Output of a DFT surrogate for materials that may not exist (not first-principles results).

At the ML-DFT (r2SCAN) level, TiWPt2Ga2 (space group C2, No. 5) shows a plasmonic quality −ε1/ε2 at 633 nm of 0.01.

According to ML-DFT (r2SCAN), SrMnPdAs2 (space group I-4m2) has an absorption of a small sphere in water (700 to 1350 nm) of 11.0 μm²/μm³.

According to ML-hybrid DFT (HSE06), LiBe4NbO7 (space group P63mc, No. 186) has an estimated least direct gap with spin-orbit coupling of 5.18 eV.

According to ML-DFT (r2SCAN), Mo10Sn3Bi3 (space group P-62m, No. 189) has a mean field temperature of 224 K.

At the ML-DFT (r2SCAN) level, a neutral Ir vacancy in Mg6Ir2Pd (space group P-3m1) (Ir-rich) shows a change of net moment of -0.01 μB.

At the ML-r2SCAN+U level, GeVMoO6 (space group Pc, No. 7) shows a Debye temperature of 710 K.

According to ML-DFT (r2SCAN), Nb5Pt2Ir5 (space group C2/m) has an elastic constant (C11) of 424 GPa.

At the ML-r2SCAN+U level, CaNi2F6 (space group P-31m, No. 162) shows a highest longitudinal phonon frequency at gamma of 511 cm-1.